Surrogate-model predictions for real and hypothetical materials (not first-principles results)

glassy Y₂₄.₉Mg₁₈.₈O₅₆.₂; ML-r2SCAN+rVV10 (remark: a learned potential made the glass); formation energy per atom (E_form): -3.42 eV per atom